A fitted model's guesses for materials that may not exist (not first-principles results)

Cs4 Hf1 Te4 (I-42m, no. 121) by ML-DFT (r2SCAN) -> predicted Eg 2.7 eV
Ac6 O14 S1 Si1 (P21/c, no. 14) by ML-TASK -> predicted Eg 5.6 eV
B1 C1 Mo1 N1 Zr2 (Pm, no. 6) by ML-DFT (r2SCAN) -> predicted Eg 0.0 eV
Co2 V15 W4 Zr3 (I4/mmm, no. 139) by ML-DFT (r2SCAN) -> predicted Eg 0.0 eV